{"formula": "TaWSn4", "sg": "F-43m, cubic", "xc": "ML-DFT (r2SCAN)", "estimated band gap [eV]": 0.0}
{"formula": "Pnma GdScO3 (001)/P63/mmc V2AlC (0001) stack", "xc": "ML-r2SCAN+rVV10", "remark": "this method failed a lab check", "interfacial work of separation [J m⁻²]": 2.9}
{"formula": "P63mc ZnO (11-20)/Fd-3m Ge (111), lattice match 2", "xc": "ML-r2SCAN+rVV10 with HSE06 band edges", "valence-band edge of ZnO above that of Ge [eV]": -2.3}
{"formula": "amorphous Sc38.9La2O54.3N4.7", "xc": "ML-DFT (r2SCAN)", "remark": "a learned potential made the glass", "static dielectric constant ε0": 22}